## BaAlO(BO3) (Ccc2)
ML-r2SCAN + spin-orbit coupling results
conduction-band spin splitting Δ_c: 0 meV

## AcBeIO6 (P312)
ML-r2SCAN + spin-orbit coupling results
conduction-band spin splitting Δ_c: 0 meV